These calculated values have been blurred a little, so none is exact

Formula	Space group	System	Theory	Remark	Result
ferroelectric orthorhombic HfO2	-	Zr on Hf's site next to a vacancy of O	approximate HSE06	-	defect-pair binding energy for Zr_Hf(0) + v_O(-1) → Zr_Hf–v_O(-1) 0.2 eV
4H-SiC	-	O on C's site next to a vacancy of C	approximate HSE06	-	stabilization energy of the pair in O_C(+1) + v_C(0) → O_C–v_C(+1) 2.35 eV
c-In2O3	-	Si on the In site beside F on the O site	approximate HSE06	-	binding energy with the Fermi level at the host's own trapped hole's level 0.01 eV
InGaZnO4	P2/m	vacancy on the Ga sublattice and Mg at a site normally held by Zn side by side, an ordered alloy	approximate HSE06	the host may rearrange around Mg_Zn–v_Ga(0); the host may rearrange around v_Ga(0); v_Ga can rearrange into a lower defect	binding energy evaluated at mid-gap -0.22 eV
wurtzite ZnO	P63mc	Al on Zn's site next to a vacancy of Zn	approximate HSE06	-	binding energy in the neutral charge state 3.01 eV
α-GaN	-	nearest-neighbor pair of a Li atom at an interstitial site and an As atom occupying a N site	approximate HSE06	-	binding energy (positive if they attract) (As_N(0) + Li_i(+1) → As_N–Li_i(+1)) 0.42 eV
diamond cubic Si	-	complex of Sb at a site normally held by Si and Al occupying one Si site at nearest-neighbour separation	approximate HSE06	-	binding energy with the Fermi level at the conduction band's bottom 0.58 eV
α-quartz SiO2	-	nearest-neighbour configuration of C occupying one O site and the N-on-O substitution	approximate HSE06	C_O–N_O(-3) may not be converged	binding energy when E_F lies at the conduction band's bottom -1.13 eV
wurtzite AlN	-	boron substituting for aluminum next to a sulfur atom occupying a nitrogen site	approximate HSE06	-	binding energy for all-neutral constituents 0.81 eV